Surrogate-model predictions

* α-quartz O2Si [P3_221, No. 154], vanadium at an interstitial site next to C replacing O: surrogate DFT-HSE06 binding energy (positive if they attract) (C_O(+1) + vanadium_i(+2) → C_O–vanadium_i(+3)) 0.3 eV
* zinc-blende InP, Fe on In's site next to N on P's site: estimated HSE06 binding energy (attraction positive) for Fe_In(0) + N_P(0) → Fe_In–N_P(0) 0.07 eV